Surrogate-model predictions

According to ML-HSE06, a La_Al substitution paired with interstitial Cu in sapphire (Al2O3) has a binding energy of the complex formed via La_Al(0) + Cu_i(-1) → La_Al–Cu_i(-1) of 0.76 eV.
According to ML-HSE06, a nearest-neighbor pair of a hydrogen interstitial and a Re_Si substitution in 4H-SiC has an energy gain upon Re_Si(-1) + H_i(-1) → Re_Si–H_i(-2) of 0.64 eV.
At the ML-estimated HSE06 level, Hf in place of one Ga atom paired with substitutional Mo on the Ga sublattice in β-Ga2O3 shows a reaction energy gain for Hf_Ga(+1) + Mo_Ga(+2) → Hf_Ga–Mo_Ga(+3) of -0.69 eV.